crystal & space group & theory & hole density of states mass [m_e] \\
\hline
tetragonal RbMgPaSe$_{4}$ & I4mm, no. 107 & ML-r2SCAN+rVV10 & 2.2 \\
rhombohedral AlF$_{3}$ & R$\bar{3}$, no. 148 & ML-r²SCAN & 17 \\
trigonal Zn$_{2}$Ni(BF$_{4}$)$_{2}$F$_{6}$ & P$\bar{3}$, no. 147 & ML-r2SCAN+rVV10 & 17 \\
monoclinic C$_{16}$H$_{9}$BrF$_{3}$P$_{3}$O$_{2}$ & Pc, no. 7 & ML-r2SCAN+rVV10 & 8 \\
Y2CdSe4 & Fd-3m & ML-r2SCAN+rVV10 & 2.2 \\
Sr2IrO4 & P21/c & ML-r²SCAN & 11 \\
cubic Ti$_{2}$MnInTeO$_{10}$ & Ia$\bar{3}$, no. 206 & ML-r2SCAN+U & 6 \\
hexagonal CsDySeS & P6$_{3}$mc, no. 186 & ML-r2SCAN+rVV10 & 1.9 \\
monoclinic NaNdP$_{4}$O$_{12}$ & P2$_{1}$, no. 4 & ML-r²SCAN & 11 \\
orthorhombic TlCr$_{2}$BiO$_{8}$ & Pnma, no. 62 & ML-r²SCAN & 5 \\
triclinic K$_{3}$Ca(AsO$_{4}$)$_{2}$ & P1, no. 1 & ML-r²SCAN & 10 \\
triclinic P$_{12}$H$_{10}$F$_{3}$N$_{3}$O & P$\bar{1}$, no. 2 & ML-r2SCAN+rVV10 & 4 \\
monoclinic Si$_{3}$H$_{3}$NO$_{2}$S$_{2}$ & P2$_{1}$/c, no. 14 & ML-r2SCAN+rVV10 & 5 \\
monoclinic AlAgGeAs$_{2}$O$_{9}$ & C2/c, no. 15 & ML-r²SCAN & 10 \\
orthorhombic CsTl$_{2}$PbCl$_{5}$ & Immm, no. 71 & ML-r2SCAN+rVV10 & 1.0 \\
BaSi(PO4)2 & C2/m & ML-r²SCAN & 3.6 \\
monoclinic (C$_{6}$H$_{8}$N$_{4}$)I$_{2}$ & C2/m, no. 12 & ML-r2SCAN+rVV10 & 6 \\
orthorhombic AgIrTaO$_{4}$ & Imma, no. 74 & ML-r2SCAN+U & 3.1 \\
cubic double perovskite Cs$_{2}$KInCl$_{6}$ & - & ML-r2SCAN+rVV10 & 12 \\
UC10O2N2H10Cl4 & P-1 & ML-r2SCAN+rVV10 & 8 \\
monoclinic BaTi$_{14}$CuSi$_{7}$O$_{30}$ & C2/m, no. 12 & ML-r2SCAN+U & 8 \\
trigonal TlNbO$_{2}$F$_{2}$ & P3m1, no. 156 & ML-r2SCAN+rVV10 & 4 \\
monoclinic NaSCN·2H$_{2}$O & C2/c, no. 15 & ML-r2SCAN+rVV10 & 7 \\
rhombohedral PAsSe$_{3}$ & R3m, no. 160 & ML-r2SCAN+rVV10 & 2.5 \\
orthorhombic LaYSe$_{3}$ & Pnma, no. 62 & ML-r2SCAN+rVV10 & 0.8 \\
Sr4Si4Sb2Ir2O19 & P21/m & ML-r²SCAN & 7 \\
TiNbGaS3O3 & C2/c & ML-r²SCAN & 1.5 \\
monoclinic AlGeS$_{3}$ & C2/m, no. 12 & ML-r2SCAN+rVV10 & 2.5 \\
tetragonal Pt$_{5}$SeS$_{4}$ & P4$_{2}$/m, no. 84 & ML-r2SCAN+rVV10 & 2.2 \\
monoclinic As$_{18}$H$_{18}$S$_{4}$ & P2$_{1}$/c, no. 14 & ML-r2SCAN+rVV10 & 3.2 \\
Na2CeBi2P2O11 & P1 & ML-r²SCAN & 5 \\
cubic K$_{3}$CrH$_{6}$ & Fm$\bar{3}$m, no. 225 & ML-r²SCAN & 44 \\